Machine-learning estimates, not calculations

## hafnon, HfSiO4, titanium at a hafnium site paired with zinc at a hafnium site
ML-HSE06 results
remark: shallow levels aren't counted
-2/-3 level below the conduction band minimum: 2.72 eV

## HfZrO4 (space group Pc), S on O's site next to interstitial H, an ordered alloy
surrogate HSE06 results
remark: shallow levels aren't counted
charge transition level (+7/+5) below the conduction band minimum: 4.62 eV

## theta-Al2O3 (space group C2/m), Cl in place of one O atom paired with substitutional Sc on the Al sublattice
ML-HSE06 results
remark: shallow levels aren't counted
+1/-1 transition level relative to the CBM (downward): 0.4 eV

## zinc-blende ZnS, nearest-neighbour configuration of the N interstitial and O substituting for S
ML-estimated HSE06 results
remark: shallow levels aren't counted
0/-1 thermodynamic level below the CBM: 1.92 eV

## polar orthorhombic HfO2, complex of interstitial F and Sr on the Hf sublattice at nearest-neighbour separation
ML-estimated HSE06 results
remark: shallow levels aren't counted
transition level below conduction band (-1/-3): 4.18 eV

## h-BN, 1NN complex of the Ni_i defect with one Ti atom in place of a host B atom
ML-predicted HSE06 results
remark: shallow levels aren't counted
transition level below conduction band (+1/0): 2.77 eV

## wurtzite AlN (space group P63mc), Fe at a site normally held by Al next to Ta at a site normally held by Al
ML-HSE06 results
remark: shallow levels aren't counted
ε(+1/0) measured down from the conduction band edge: 1.64 eV

## 4H-SiC, Ge at a site normally held by Si in the first coordination shell of Ge substituting for C
ML-HSE06 results
remark: shallow levels aren't counted
E_C − ε(+1/0): 2.77 eV

## zinc-blende InP (space group F-43m), As atom occupying an In site paired with a N interstitial
surrogate HSE06 results
remark: shallow levels aren't counted
transition level below conduction band (+1/0): 0.25 eV

## germanium, substitutional B on the Ge sublattice paired with K at a Ge site
ML-predicted HSE06 results
remark: shallow levels aren't counted
transition level below conduction band (+1/0): 0.73 eV

## α-quartz SiO2, Al on Si's site next to Se on O's site
ML-HSE06 results
remark: shallow levels aren't counted
+3/+2 transition level relative to the CBM (downward): 6.89 eV

## C (space group Fd-3m), O on C's site next to vanadium (V, which isn't a vacancy) on C's site
ML-predicted HSE results
remark: shallow levels aren't counted
transition level below conduction band (-1/-2): 0.58 eV